Calculated results with some random noise added

Crystal	Space group	Case	Functional	Remark	Result
zinc-blende aluminium arsenide	F4̄3m, cubic	complex of a substitutional Si impurity at the Al site and a substitutional Si impurity at the Al site	approximate HSE	-	pair binding energy for Si(Al)¹⁺ + Si(Al)¹⁺ + 2 e⁻ ⇌ (Si(Al)-Si(Al))⁰ (> 0 is attractive) 0.35 eV
wurtzite zinc monoxide	-	interstitial Ge (Geᵢ) diffusion, q = +2	approximate HSE	In r2SCAN a form with the displaced host atom further from the guest, or the host further rearranged, lies up to 0.3 eV below the lowest compact form	2D migration barrier in the (0 0 1) plane 0.58 eV
ordered Hf₀.₅Zr₀.₅O₂	Pc, monoclinic	complex of a substitutional Ti impurity at the Hf site and a substitutional F impurity at the O site, chemically ordered alloy	approximate HSE	-	pair binding energy for F(O)¹⁺ + Ti(Hf)¹⁺ ⇌ (F(O)-Ti(Hf))²⁺ (> 0 is attractive) -0.16 eV
β-trisilicon tetranitride	-	complex of a substitutional Ti impurity at the Si site and a substitutional P impurity at the Si site	approximate HSE	-	pair binding energy for Fermi energy at mid-gap (> 0 is attractive) 0.22 eV
bcc columbium	-	vacancy-assisted diffusion of substitutional Ag on Nb sites	approximate r²SCAN	-	migration barrier for 3D percolation 1.05 eV
alpha-gallium mononitride	-	complex of a substitutional Zn impurity at the Ga site and a substitutional Mg impurity at the Ga site	approximate HSE	-	pair binding energy for Mg(Ga)¹⁻ + Zn(Ga)⁰ ⇌ (Mg(Ga)-Zn(Ga))¹⁻ (> 0 is attractive) 0.08 eV
indium gallium zinc oxide (InGaZnO₄)	P2/m, monoclinic	complex of an interstitial F atom and a substitutional Mg impurity at the Zn site, chemically ordered alloy	approximate HSE	Mg_Zn–F_i can rearrange into a lower defect; F_i can rearrange into a lower defect	pair binding energy for Fermi energy at the valence band edge (> 0 is attractive) 0.05 eV
tetragonal tin(II) oxide	-	complex of a missing Sn atom and a substitutional In impurity at the Sn site	approximate HSE	-	pair binding energy for Fermi energy at mid-gap (> 0 is attractive) -0.19 eV
bixbyite scandium sesquioxide	-	interstitial Ru (Ruᵢ) diffusion, q = +2	approximate HSE	At the highest saddle the closed shell isn't the lowest electronic state; If the spin changes on the way, to 2 unpaired electrons, the barrier in r2SCAN could be as low as 3.01 eV; If the spin changes on the way, to 2 unpaired electrons, the barrier in HSE06 could be as low as 3.08 eV	migration barrier for 3D percolation 3.8 eV
rhombohedral LaAlO3	R-3c	vacancy of La next to a vacancy of O	approximate HSE	-	pair binding energy for v(La)³⁻ + v(O)²⁺ ⇌ (v(La)-v(O))¹⁻ (> 0 is attractive) 1.19 eV
sphalerite zinc telluride	-	complex of an interstitial H atom and a substitutional P impurity at the Te site	approximate HSE	-	pair binding energy for neutral defects (> 0 is attractive) 2.98 eV
bixbyite In2O3	Ia-3	Mo on In's site next to interstitial H	approximate HSE	-	pair binding energy for neutral defects (> 0 is attractive) 0.26 eV
monoclinic ZrO2	P21/c	Sr on Zr's site next to a vacancy of O	approximate HSE	at or just beyond a band edge in HSE06	transition level ε(3-/2-) measured down from the CBM -0.03 eV
hexagonal lanthanum sesquioxide	-	complex of a substitutional Si impurity at the La site and a substitutional Hf impurity at the La site	approximate HSE	the host may rearrange around Hf_La–Si_La(+4)	transition level ε(2+/4+) measured from the VBM 0.35 eV
α-aluminum(III) oxide	R3̄c, rhombohedral	complex of a substitutional Zr impurity at the Al site and a substitutional Cl impurity at the O site	approximate HSE	Cl_O–Zr_Al(-1) has rearranged away from the named sites; the host may rearrange around Cl_O–Zr_Al(-1)	pair binding energy for Cl(O)¹⁺ + Zr(Al)¹⁻ + e⁻ ⇌ (Cl(O)-Zr(Al))¹⁻ (> 0 is attractive) 1.9 eV
diamond cubic elemental silicon	-	complex of substitutional Te and substitutional C	approximate HSE	-	pair binding energy for C(Si)⁰ + Te(Si)⁰ ⇌ (C(Si)-Te(Si))⁰ (> 0 is attractive) 0.88 eV
SiC	F-43m	Ge migration by the vacancy mechanism, 3C, on Si's site, paired with a vacancy of Si, charge 0, unpaired electrons: 2	approximate r²SCAN	-	migration barrier for 3D percolation 4.83 eV
SnO2	P42/mnm	Ga migration by the interstitial mechanism, rutile, charge +3	approximate r²SCAN	-	barrier to migration in the [0 0 1] direction 0.17 eV
β-gallium sesquioxide	C2/m, monoclinic	complex of a substitutional Li impurity at the Ga site and a substitutional Be impurity at the Ga site	approximate HSE	the host may rearrange around Be_Ga–Li_Ga(+2); the host may rearrange around Be_Ga–Li_Ga(+1)	transition level ε(1+/2+) measured from the VBM 0.26 eV
HfO2	Pca21	Mg on Hf's site next to Ta on Hf's site	approximate HSE	-	transition level ε(2-/1-) measured down from the CBM 0.94 eV
InGaAs2	P-4m2	Te migration by the vacancy mechanism, ordered zinc-blende, on As's site, paired with a vacancy of As, charge +2	approximate r²SCAN	The guest and the vacancy have formal charges of one sign, so they may repel, and be kept together only by the definition; In r2SCAN, at the highest saddle, a mostly filled level lies 0.22 eV above the host's conduction edge, so with that method's gap the defect may not hold this charge there	2D migration barrier in the (0 0 1) plane 2.57 eV
garnet Y₃Al₅O₁₂	-	interstitial Sb (Sbᵢ) diffusion, q = -1	approximate r²SCAN	In r2SCAN a form with the displaced host atom further from the guest, or the host further rearranged, lies up to 0.4 eV below the lowest compact form; The lowest form's or the saddle's largest moves, in the smaller cell and then in HSE06, add up to over 0.8 Å, so HSE06's value is less sure	migration barrier for 3D percolation 0.86 eV
magnesium monoxide (MgO)	Fm3̄m, cubic	complex of a substitutional Ti impurity at the Mg site and a substitutional Ga impurity at the Mg site	approximate HSE	-	pair binding energy for neutral defects (> 0 is attractive) 0.28 eV
fluorite calcium difluoride	-	complex of a substitutional O impurity at the F site and a substitutional Na impurity at the Ca site	approximate HSE	the host may rearrange around Na_Ca–O_F(+1); the host may rearrange around O_F(+1)	pair binding energy for Na(Ca)⁰ + O(F)¹⁺ ⇌ (Na(Ca)-O(F))¹⁺ (> 0 is attractive) 1.47 eV